Within ML-r2SCAN, orthorhombic Sn4Cu4Sr3(0 1 7) (Immm, No. 71) is found to have a work function of 3.52 eV.